A fitted model's guesses for materials that may not exist (not first-principles results):

Calculations on Pnma GeSe(100) on I41/amd BaCu2O2(112), fit 2 with ML-r²SCAN+rVV10 with HSE06 band edges yield a band offset VBM(GeSe) − VBM(BaCu2O2) of 0.67 eV.
Calculations on RuIn3(100)/InSe(0001) (P-6m2) with ML-r²SCAN+rVV10 with HSE06 band edges yield a band offset VBM(RuIn3) − VBM(InSe) of 0.97 eV.